ML-r2SCAN predicts that a (101̄0)-oriented surface of yttrium gold silicide YAuSi (space group P6₃mc) has a work function of 2.62 eV. ML-r2SCAN predicts that the (011) surface of BaCd2 (space group Imma) has a work function of 2.34 eV.